Machine-learning estimates, not calculations

Pbcn Mo2C(101) on Immm RbO(001)
functional: ML-estimated r²SCAN+rVV10
remark: this method failed a lab check: work of separation
work of separation: 0.4 J/m²

Pm-3m YZn(100) on Pm-3m TiRu(100)
functional: ML-estimated r²SCAN+rVV10
work of separation: 4.2 J/m²

film of CuZn(110) on LiNbO3(11−20)
functional: ML-estimated r²SCAN+rVV10
remark: this method failed a lab check: a work of adhesion's change between two substrates
work of separation: 0.7 J/m²

Ti2C(100) [Fd-3m] covered by CuMnAs(001) [P4/nmm]
functional: ML-estimated r²SCAN+rVV10
work of separation: 3.1 J/m²

Sc2S3(001) [Fddd] covered by MgSc2S4(110) [Fd-3m]
functional: ML-estimated r²SCAN+rVV10
work of separation: 0.9 J/m²

I4/mmm MoSi2(001) on Im-3m V(100)
functional: ML-estimated r²SCAN+rVV10
work of separation: 4.5 J/m²

Pt2Ge(11-21) [P-62m] covered by PaIr3(111) [Pm-3m]
functional: ML-estimated r²SCAN+rVV10
work of separation: 3.6 J/m²

TaGe2(0001) [P6_222] covered by LaNi2(111) [Fd-3m]
functional: ML-estimated r²SCAN+rVV10
work of separation: 2.7 J/m²

PbBr2(001) [Pnma] covered by WB2(0001) [P6_3/mmc]
functional: ML-estimated r²SCAN+rVV10
remark: this method failed a lab check: work of separation
work of separation: 1.6 J/m²

YCuO2(11-20) [P6_3/mmc] covered by Ta2C(01-11) [P-3m1]
functional: ML-estimated r²SCAN+rVV10
remark: this method failed a lab check: work of separation
work of separation: 1.8 J/m²

RbCaF3(100) [Pm-3m] covered by Nb(110) [Im-3m]
functional: ML-estimated r²SCAN+rVV10
remark: this method failed a lab check: work of separation
work of separation: 0.7 J/m²

P42/mnm IrO2(110) on Im-3m K(110)
functional: ML-estimated r²SCAN+rVV10
work of separation: 1.9 J/m²

Zr2Ni(110) [I4/mcm] covered by TaB2(0001) [P6/mmm]
functional: ML-estimated r²SCAN+rVV10
work of separation: 6.1 J/m²

P-6m2 WC(10-10) on I4/mmm Gd2BiO2(103)
functional: ML-estimated r²SCAN+rVV10
work of separation: 1.9 J/m²

film of Rh(111) on TaB(101)
functional: ML-estimated r²SCAN+rVV10
remark: this method has passed no lab check, and failed one on pairs that react
work of separation: 4.7 J/m²

R-3m CaCN2(01-12) on F-43m AlP(100)
functional: ML-estimated r²SCAN+rVV10
work of separation: 1.1 J/m²

Rh(001) on Ni2B(101) (CuAl2 structure)
functional: ML-estimated r²SCAN+rVV10
remark: this method has passed no lab check, and failed one on pairs that react
work of separation: 4.6 J/m²

SrNbO3(100) [Pnma] covered by Y2C3(110) [I-43d]
functional: ML-estimated r²SCAN+rVV10
work of separation: 1.7 J/m²

InOF(011) [Fddd] covered by MoTe2(001) [P2_1/m]
functional: ML-estimated r²SCAN+rVV10
remark: this method failed a lab check: work of separation
work of separation: 0.4 J/m²

Cu3Al(021) [Pmmn] covered by Au(100) [Fm-3m]
functional: ML-estimated r²SCAN+rVV10
work of separation: 2.8 J/m²

RbCaF3(100) [Pm-3m] covered by ZrRh3(100) [Pm-3m]
functional: ML-estimated r²SCAN+rVV10
remark: this method failed a lab check: work of separation
work of separation: 0.9 J/m²

ThIr5(0001) [P6/mmm] covered by TiW(100) [Fd-3m] [bcc (100)]
functional: ML-estimated r²SCAN+rVV10
work of separation: 5.9 J/m²

VRh3(100) [Pm-3m] covered by NbRh3(100) [Pm-3m]
functional: ML-estimated r²SCAN+rVV10
work of separation: 6.4 J/m²

film of Al(001) on diamond-type C(110)
functional: ML-estimated r²SCAN+rVV10
remark: this method failed its lab check
work of separation: 4.2 J/m²

Nd2O2S(0001) [P-3m1] covered by Sc2O2S(0001) [P6_3/mmc]
functional: ML-estimated r²SCAN+rVV10
work of separation: 0.8 J/m²

SrSnO3(010) [Pnma] covered by SrMg(100) [Pm-3m]
functional: ML-estimated r²SCAN+rVV10
remark: this method failed a lab check: work of separation
work of separation: 3.2 J/m²

ZnS(10-10) [P6_3mc] covered by NbTe2(20-1) [C2/m]
functional: ML-estimated r²SCAN+rVV10
remark: this method failed a lab check: work of separation
work of separation: 0.4 J/m²

RbN3(112) [I4/mcm] covered by CaMg2N2(10-11) [P-3m1]
functional: ML-estimated r²SCAN+rVV10
work of separation: 0.5 J/m²

Bi(0001) on TiO2-ended SrTiO3(001) (cubic perovskite structure)
functional: ML-estimated r²SCAN+rVV10
remark: this method failed a lab check: a work of adhesion's change between two substrates
work of separation: 0.4 J/m²

HfGeTe4(010) [Cmc2_1] covered by SrZn2P2(0001) [P-3m1]
functional: ML-estimated r²SCAN+rVV10
work of separation: 0.3 J/m²

WC(10-11) [P-6m2] covered by ScSe(100) [Fm-3m]
functional: ML-estimated r²SCAN+rVV10
work of separation: 2.8 J/m²

I4/mmm Mn2Au(110) on Fddd TiSi2(001)
functional: ML-estimated r²SCAN+rVV10
work of separation: 3.4 J/m²